Values estimated by a neural network

cubic C(100) with a monoclinic BiVO₄(010) overlayer | ML-r²SCAN+rVV10 with HSE06 band edges | valence band lineup (BiVO₄ measured from C) -1.51 eV
R-3c LaAlO3(11-20) on Cc Ag2GeS3(010) | ML-r²SCAN+rVV10 with HSE06 band edges | valence band lineup (LaAlO₃ measured from Ag₂GeS₃) -2.27 eV
R-3m AgScO2(01-12) on P42/mnm TiO2(110) | ML-r²SCAN+rVV10 with HSE06 band edges | valence band lineup (AgScO₂ measured from TiO₂) 1.05 eV
monoclinic Ga₂O₃(100) with a tetragonal SnO₂(100) overlayer | ML-r²SCAN+rVV10 with HSE06 band edges | valence band lineup (SnO₂ measured from Ga₂O₃) -0.18 eV
hexagonal MoS₂(0001) with an orthorhombic YAlO₃(001) overlayer, coincidence cell 2 | ML-r²SCAN+rVV10 with HSE06 band edges | valence band lineup (YAlO₃ measured from MoS₂) -1.78 eV
cubic CdTe(100) with a cubic ZnSe(110) overlayer | ML-r²SCAN+rVV10 with HSE06 band edges | valence band lineup (ZnSe measured from CdTe) -0.72 eV
half-Heusler VFeSb(110) with a rhombohedral GeTe(112̄0) overlayer | ML-r²SCAN+rVV10 with HSE06 band edges | valence band lineup (GeTe measured from VFeSb) 0.55 eV
orthorhombic Ca₃SiO(110) with a trigonal Sm₂O₂S(0001) overlayer | ML-r²SCAN+rVV10 with HSE06 band edges (remark: 4f levels left out) | valence band lineup (Sm₂O₂S measured from Ca₃SiO) -3.61 eV
stannite Cu₂CdGeTe₄(001) with a cubic SrF₂(110) overlayer | ML-r²SCAN+rVV10 with HSE06 band edges | valence band lineup (SrF₂ measured from Cu₂CdGeTe₄) -4.86 eV
α-Li₃N(101̄0) with a zinc-blende ZnTe(100) overlayer | ML-r²SCAN+rVV10 with HSE06 band edges | valence band lineup (ZnTe measured from Li₃N) -0.10 eV
Cmcm NaAlF4(010) on Fm-3m CrN(100) | ML-r²SCAN+rVV10 with HSE06 band edges | valence band lineup (NaAlF₄ measured from CrN) -5.87 eV
trigonal La₂O₃(0001) with a trigonal MgAl₂C₂(101̄1) overlayer | ML-r²SCAN+rVV10 with HSE06 band edges | valence band lineup (MgAl₂C₂ measured from La₂O₃) 3.04 eV
Cmcm CaSO4(010) on I-42m Ag2ZnSnS4(001), fit 2 | ML-r²SCAN+rVV10 with HSE06 band edges | valence band lineup (CaSO₄ measured from Ag₂ZnSnS₄) -3.44 eV
F-43m CdTe(100) on F-43m BN(100), fit 2 | ML-r²SCAN+rVV10 with HSE06 band edges | valence band lineup (CdTe measured from BN) 1.51 eV
tetragonal Ga₂Te₅(101) with a perovskite GdScO₃(001) overlayer | ML-r²SCAN+rVV10 with HSE06 band edges (remark: 4f levels left out) | valence band lineup (GdScO₃ measured from Ga₂Te₅) -2.06 eV
tetragonal SrO₂(001) with a palmierite-type Sr₃V₂O₈(011̄2) overlayer | ML-r²SCAN+rVV10 with HSE06 band edges | valence band lineup (Sr₃V₂O₈ measured from SrO₂) -1.23 eV
Pmn21 Te2SO7(010) on P-3m1 SrMg2As2(0001), fit 2 | ML-r²SCAN+rVV10 with HSE06 band edges | valence band lineup (Te₂SO₇ measured from SrMg₂As₂) -4.48 eV
Fd-3m Si(100) on Fm-3m CaTe(100) | ML-r²SCAN+rVV10 with HSE06 band edges | valence band lineup (Si measured from CaTe) 0.81 eV
CaS₃(100) [P4̄2₁m] with a cubic SrZrO₃(110) overlayer | ML-r²SCAN+rVV10 with HSE06 band edges | valence band lineup (SrZrO₃ measured from CaS₃) -1.69 eV
orthorhombic perovskite NaMgF₃(010) with a zinc-blende ZnTe(110) overlayer | ML-r²SCAN+rVV10 with HSE06 band edges | valence band lineup (ZnTe measured from NaMgF₃) 5.12 eV
orthorhombic BaSiN₂(010) with a cubic La₂O₃(110) overlayer | ML-r²SCAN+rVV10 with HSE06 band edges | valence band lineup (La₂O₃ measured from BaSiN₂) -2.27 eV
hexagonal MoTe₂(0001) with a eulytite-type Bi₄Ge₃O₁₂(100) overlayer, coincidence cell 2 | ML-r²SCAN+rVV10 with HSE06 band edges | valence band lineup (Bi₄Ge₃O₁₂ measured from MoTe₂) -2.52 eV
cubic PbTe(111) with a TiSi2-type RuAl₂(001) overlayer, coincidence cell 3 | ML-r²SCAN+rVV10 with HSE06 band edges | valence band lineup (RuAl₂ measured from PbTe) 1.01 eV
rhombohedral In₂O₃(0001) with a half-Heusler YNiSb(110) overlayer | ML-r²SCAN+rVV10 with HSE06 band edges | valence band lineup (YNiSb measured from In₂O₃) 3.45 eV
orthorhombic Si₂N₂O(110) with an orthorhombic GeSe(100) overlayer | ML-r²SCAN+rVV10 with HSE06 band edges | valence band lineup (GeSe measured from Si₂N₂O) 1.98 eV
tetragonal GeO₂(110) with a rhombohedral CdCl₂(0001) overlayer | ML-r²SCAN+rVV10 with HSE06 band edges | valence band lineup (CdCl₂ measured from GeO₂) 0.74 eV
monoclinic Al₂O₃(100) with a tetragonal RbN₃(001) overlayer | ML-r²SCAN+rVV10 with HSE06 band edges | valence band lineup (RbN₃ measured from Al₂O₃) 0.65 eV
hexagonal MoS₂(0001) with a tetragonal ZnF₂(110) overlayer | ML-r²SCAN+rVV10 with HSE06 band edges | valence band lineup (ZnF₂ measured from MoS₂) -4.61 eV
F-43m CdS(100) on Cmcm AgCuS(010), fit 2 | ML-r²SCAN+rVV10 with HSE06 band edges | valence band lineup (CdS measured from AgCuS) -1.23 eV
tetragonal MgF₂(100) with a hexagonal BaAgSb(101̄2) overlayer | ML-r²SCAN+rVV10 with HSE06 band edges | valence band lineup (BaAgSb measured from MgF₂) 7.04 eV
orthorhombic SrN₆(011) with a β-PbF₂(110) overlayer | ML-r²SCAN+rVV10 with HSE06 band edges | valence band lineup (PbF₂ measured from SrN₆) -0.83 eV
anti-Ruddlesden–Popper Ca₄Bi₂O(001) with a rhombohedral BaTiO₃(112̄0) overlayer | ML-r²SCAN+rVV10 with HSE06 band edges | valence band lineup (BaTiO₃ measured from Ca₄Bi₂O) -4.04 eV